Rough figures, taken from calculations and perturbed at random.

Approximate r²SCAN+rVV10 with HSE06 band edges electron barrier from the lower sheet into the upper for BiOCl on SnS: about -2.16 eV.
According to approximate r²SCAN+rVV10 with HSE06 band edges, the electron barrier from the lower sheet into the upper for 1L-SnS/1L-ZrSeS equals 1.9 eV.
Approximate r²SCAN+rVV10 with HSE06 band edges | 1L-PtS$_2$/1L-MoS$_2$ | electron barrier from the lower sheet into the upper | about 0.1 eV
Evaluating the electron barrier from the lower sheet into the upper for WSi2N4 on Sb2Te2Se with approximate r²SCAN+rVV10 with HSE06 band edges gives about 1.12 eV.
Next is YOBr on In2Se3-oct, where approximate r²SCAN+rVV10 with HSE06 band edges puts the electron barrier from the lower sheet into the upper at 3.26 eV.
For the electron barrier from the lower sheet into the upper for 1L-LaOBr/1L-WSe$_2$, the approximate r²SCAN+rVV10 with HSE06 band edges value is about 1.1 eV.
What does approximate r²SCAN+rVV10 with HSE06 band edges give for the electron barrier from the lower sheet into the upper of 1L-YOI/1L-MoTe$_2$? 1.7 eV.
The approximate r²SCAN+rVV10 with HSE06 band edges data give the electron barrier from the lower sheet into the upper for 1L-In2Se3-up/1L-BiTeI as -0.35 eV.
Question: For 1L-CdBr$_2$/1L-MoTeS, what is the electron barrier from the lower sheet into the upper in approximate r²SCAN+rVV10 with HSE06 band edges? Answer: about 1.49 eV.
The approximate r²SCAN+rVV10 with HSE06 band edges data give the electron barrier from the lower sheet into the upper for 1L-Mo$_x$W$_{1-x}$S$_2$ (x = 0.25)/1L-HfSSe as about 1.2 eV.
